Q: What does ML-DFT-r2SCAN give for the Cu host with S solute at T = 400 K?
A: The free energy of solute segregation to grain boundaries is -1.04 eV.

Q: What does ML-DFT-r2SCAN give for the Cu host with Mg solute at T = 850 K?
A: The free energy of solute segregation to grain boundaries is -0.44 eV.

Q: What does ML-DFT-r2SCAN give for Ti in Mo at 650 K?
A: The free energy of solute segregation to grain boundaries is -0.10 eV.

Q: What does ML-DFT-r2SCAN give for the Rh host with Al solute at T = 600 K?
A: The free energy of solute segregation to grain boundaries is -0.18 eV.

Task: estimate the ML-DFT-r2SCAN result for O in hcp Co at 500 K.
Answer: free energy of solute segregation to grain boundaries -0.91 eV

Task: estimate the ML-DFT-r2SCAN result for the Rh host with Ru solute at T = 850 K.
Answer: free energy of solute segregation to grain boundaries -0.10 eV

Q: What does ML-DFT-r2SCAN give for Re in Cu at 500 K?
A: The free energy of solute segregation to grain boundaries is -0.26 eV.

Task: estimate the ML-DFT-r2SCAN result for the Ru host with S solute at T = 550 K.
Answer: free energy of solute segregation to grain boundaries -1.68 eV

Task: estimate the ML-DFT-r2SCAN result for In in Al at 650 K.
Answer: free energy of solute segregation to grain boundaries -0.50 eV

Q: What does ML-DFT-r2SCAN give for the Co host with Tl solute at T = 900 K?
A: The free energy of solute segregation to grain boundaries is -0.90 eV.

Task: estimate the ML-DFT-r2SCAN result for the Ag host with Sb solute at T = 700 K.
Answer: free energy of solute segregation to grain boundaries -0.16 eV

Q: What does ML-DFT-r2SCAN give for the Ni host with Au solute at T = 700 K?
A: The free energy of solute segregation to grain boundaries is -0.60 eV.